Fe0.28Ni0.17Ta0.15P0.4 glass; ML-DFT-r2SCAN (remark: a learned potential made the glass); per-atom formation energy: -0.3 eV/atom
Zn0.44Si0.32Al0.24O1.44 glass; ML-r2SCAN+rVV10 (remark: a learned potential made the glass); per-atom formation energy: -2.5 eV/atom
Mg0.43Si0.33S0.24 glass; ML-r2SCAN+rVV10 (remark: a learned potential made the glass); per-atom formation energy: -0.7 eV/atom
Ti0.6Nb0.27Ta0.13O2.2 glass; ML-r2SCAN+rVV10 (remark: a learned potential made the glass); per-atom formation energy: -3.1 eV/atom
Al0.57Si0.23Sr0.15Ga0.05O1.54 glass; ML-r2SCAN+rVV10 (remark: a learned potential made the glass); per-atom formation energy: -3.1 eV/atom
Hf0.73Nb0.25Al0.02O2.115 glass; ML-r2SCAN+rVV10 (remark: a learned potential made the glass); per-atom formation energy: -3.5 eV/atom
W0.95As0.05 glass; ML-r2SCAN+rVV10 (remark: a learned potential made the glass); per-atom formation energy: 0.4 eV/atom
Nb0.7Ti0.3O2.35 glass; ML-r2SCAN+rVV10 (remark: a learned potential made the glass); per-atom formation energy: -3.0 eV/atom
Fe0.54Co0.22P0.24 glass; ML-DFT-r2SCAN (remark: a learned potential made the glass); per-atom formation energy: -0.2 eV/atom
Hf0.37In0.24As0.14Se0.25 glass; ML-r2SCAN+rVV10 (remark: a learned potential made the glass); per-atom formation energy: -0.7 eV/atom
Ga0.49In0.26Mg0.25O1.375 glass; ML-r2SCAN+rVV10 (remark: a learned potential made the glass); per-atom formation energy: -2.1 eV/atom
AlZrLaHfOxNy glass (Al:Zr:La:Hf = 51:27:16:6, O:N = 61:39); ML-r2SCAN+rVV10 (remark: a learned potential made the glass); per-atom formation energy: -2.6 eV/atom
Si0.21As0.12Se0.67 glass; ML-r2SCAN+rVV10 (remark: a learned potential made the glass); per-atom formation energy: -0.3 eV/atom
AlTiMgOxNy glass (Al:Ti:Mg = 37:33:30, O:N = 72:28); ML-r2SCAN+rVV10 (remark: a learned potential made the glass); per-atom formation energy: -2.6 eV/atom
amorphous Si62Mg17Ba11Al10 oxynitride with 46% N; ML-r2SCAN+rVV10 (remark: a learned potential made the glass); per-atom formation energy: -2.1 eV/atom
HfAlOxNy glass (Hf:Al = 69:31, O:N = 81:19); ML-r2SCAN+rVV10 (remark: a learned potential made the glass); per-atom formation energy: -3.2 eV/atom
amorphous Si67La17Zr9P7 oxide; ML-r2SCAN+rVV10 (remark: a learned potential made the glass); per-atom formation energy: -3.1 eV/atom
Ca0.52Zr0.28Mo0.2 glass; ML-DFT-r2SCAN (remark: a learned potential made the glass); per-atom formation energy: 0.3 eV/atom
SiBOxNy glass (Si:B = 89:11, O:N = 68:32); ML-r2SCAN+rVV10 (remark: a learned potential made the glass); per-atom formation energy: -2.2 eV/atom
Hf0.69Si0.19Zr0.12O2 glass; ML-r2SCAN+rVV10 (remark: a learned potential made the glass); per-atom formation energy: -3.6 eV/atom
amorphous Ge44In12Se44; ML-r2SCAN+rVV10 (remark: a learned potential made the glass); per-atom formation energy: -0.2 eV/atom
Ge0.29Sb0.12Se0.59 glass; ML-r2SCAN+rVV10 (remark: a learned potential made the glass); per-atom formation energy: -0.2 eV/atom
amorphous As11Ge10Se66S13; ML-r2SCAN+rVV10 (remark: a learned potential made the glass); per-atom formation energy: 0.0 eV/atom
amorphous Si65Fe26Al9 oxide; ML-r2SCAN+rVV10 (remark: a learned potential made the glass); per-atom formation energy: -2.8 eV/atom